Machine-learning estimates, not calculations

Pbcn FeAl3Si2(100) on Pnnm RuSb2(010) / ML-estimated r2SCAN+rVV10 (remark: this method failed a lab check: work of separation) / ideal work of separation (W_sep) 2.08 J m-2
Fm-3m LaBi(100) on Fd-3m LiGa(110) / ML-estimated r2SCAN+rVV10 / ideal work of separation (W_sep) 0.9 J m-2
Pm-3m MgPd(111) on F-43m AlAs(111)B / ML-estimated r2SCAN+rVV10 (remark: this method failed a lab check: work of separation) / ideal work of separation (W_sep) 2.26 J m-2
YZn(111) with a TaNi3(010) overlayer / ML-estimated r2SCAN+rVV10 / ideal work of separation (W_sep) 4.06 J m-2
t-ZrO2(100) with a Nb5Ge3(110) overlayer / ML-estimated r2SCAN+rVV10 (remark: this method failed a lab check: work of separation) / ideal work of separation (W_sep) 2.19 J m-2
Ir4Si5(10-1) with a Pt6Si5(001) overlayer / ML-estimated r2SCAN+rVV10 / ideal work of separation (W_sep) 3.12 J m-2
AlAsO4(0001) with a Ni(111) overlayer / ML-estimated r2SCAN+rVV10 (remark: this method failed a lab check: work of separation) / ideal work of separation (W_sep) 1.4 J m-2
TiO2(100) (P42/mnm) with a BiPO4(10-10) overlayer / ML-estimated r2SCAN+rVV10 / ideal work of separation (W_sep) 0.83 J m-2
Cu(111) with a Mo3Ge(111) overlayer / ML-estimated r2SCAN+rVV10 / ideal work of separation (W_sep) 3.49 J m-2
Pm-3n V3Sb(110) on Cmce Ga(111) / ML-estimated r2SCAN+rVV10 / ideal work of separation (W_sep) 4.67 J m-2
BaSiF6(11-20) with a hexagonal MoTe2(0001) overlayer / ML-estimated r2SCAN+rVV10 / ideal work of separation (W_sep) 0.22 J m-2
Pm-3m SrZrO3(100) on I-42d ZnGeAs2(100) / ML-estimated r2SCAN+rVV10 / ideal work of separation (W_sep) 1.23 J m-2
Dy2O3(110) with a HoHg(110) overlayer / ML-estimated r2SCAN+rVV10 (remark: this method failed a lab check: work of separation) / ideal work of separation (W_sep) 2.05 J m-2
SrGa2Te4(010) with a Sc2O2S(0001) overlayer / ML-estimated r2SCAN+rVV10 / ideal work of separation (W_sep) 0.32 J m-2
AlInAs2(100) [zincblende (110)] with a Zn2SnO4(001) [spinel (100)] overlayer / ML-estimated r2SCAN+rVV10 / ideal work of separation (W_sep) 1.79 J m-2
R-3c Ga2O3(0001) on R-3m Bi2Se3(0001) / ML-estimated r2SCAN+rVV10 / ideal work of separation (W_sep) 0.39 J m-2